| compound | symmetry | method | remark | result |
|---|---|---|---|---|
| amorphous FeZrP (atomic ratio Fe:Zr:P = 75:10:15) | - | ML-r²SCAN | a learned potential made the glass; the modulus is about 15% above a fully relaxed glass's | Young's modulus 138 GPa |
| AlH2SICl2 | P21 | ML-r2SCAN+rVV10 | - | hole mass 2.75 m_e |
| amorphous Si–Ge–Ca–O (21.8 at.% Si, 10.2 at.% Ge, 2 at.% Ca and 66 at.% O) | - | ML-r2SCAN with HSE06's shift | a learned potential made the glass; this method failed a lab check | predicted Tauc gap 5.71 eV |
| interface between TcW and a-ZrO2 | - | ML-r²SCAN | a learned potential made the glass | unrelaxed work of separation 2.96 J/m² |